Estimates for ideal, clean interfaces

Calculations on Immm V3B4(001) on F-43m GaAs(110) with estimated r²SCAN+rVV10 (remark: this method failed a lab check: work of separation) yield a work of separation of 2.81 J/m².